{"compound": "ScInGaIr3", "space_group": "P21/m", "method": "ML-r2SCAN meta-GGA", "plasma frequency along the direction where it is lowest [eV]": 3.0}
{"compound": "rhombohedral NiMgO2", "space_group": "R-3m, #166", "system": "temperature: 300 K", "method": "ML-r2SCAN meta-GGA", "CV per unit volume [MJ/(m³ K)]": 3.5}
{"compound": "tetragonal TlLa5S8", "space_group": "I-4, #82", "method": "ML-r2SCAN+rVV10 shifted to the HSE06 gap", "E_onset (direct absorption, α = 10/μm) [eV]": 3.1}
{"compound": "rhombohedral Rb2KAu3P2", "space_group": "R-3m, #166", "method": "ML-r2SCAN+rVV10", "me*[001] [m0]": 0.8}
{"compound": "CsN3", "space_group": "I4/mcm", "method": "ML-r2SCAN meta-GGA", "electron DOS effective mass [m0]": 1.6}
{"compound": "tetragonal Ba2YAl3", "space_group": "P4/mmm, #123", "method": "ML-r2SCAN meta-GGA", "interband ε2 at 3 eV": 9}
{"compound": "orthorhombic HfTi2V9Te8S16", "space_group": "Cmc21, #36", "method": "ML-r2SCAN+rVV10", "elastic stiffness constant C13 [GPa]": 17}
{"compound": "tetragonal Sc2ZnCaC", "space_group": "P4/mmm, #123", "method": "ML-r2SCAN meta-GGA", "633 nm reflectance [%]": 38}
{"compound": "rhombohedral EuTi2Zn9", "space_group": "R-3m, #166", "method": "ML-r2SCAN meta-GGA", "real part of the relative permittivity at 633 nm": 0}
{"compound": "triclinic GaGe2S4", "space_group": "P-1, #2", "method": "ML-r2SCAN meta-GGA", "atomisation energy per atom [eV atom⁻¹]": 3.7}
{"compound": "CaI2", "space_group": "Pnma", "method": "ML-r2SCAN shifted to the HSE06 gap + SOC", "refractive index at 589 nm": 2.0}
{"compound": "orthorhombic ordered Ba0.75Sr0.25Se0.25S0.75", "space_group": "Cmmm, #65", "method": "ML-r2SCAN+rVV10 shifted to the HSE06 gap", "predicted excess of the optical onset over the energy gap [eV]": 0.21}
{"compound": "monoclinic K2Ba2US6", "space_group": "C2/m, #12", "method": "ML-r2SCAN+rVV10", "ΔHf (incl. SOC) [eV atom⁻¹]": -1.9}
{"compound": "In(101) on Ti-ended TiB2(0001) (aluminium diboride structure)", "method": "ML-r2SCAN+rVV10", "remark": "this method failed a lab check", "contact angle [°]": 0}
{"compound": "monoclinic CaLaCu2O5", "space_group": "P21/c, #14", "method": "ML-r2SCAN meta-GGA", "maximum local magnetic moment [Bohr magnetons]": 0.5}
{"compound": "triclinic C16H12F3PS3", "space_group": "P-1, #2", "method": "ML-r2SCAN+rVV10 shifted to the HSE06 gap", "E_onset (direct absorption, α = 1/μm) [eV]": 3.0}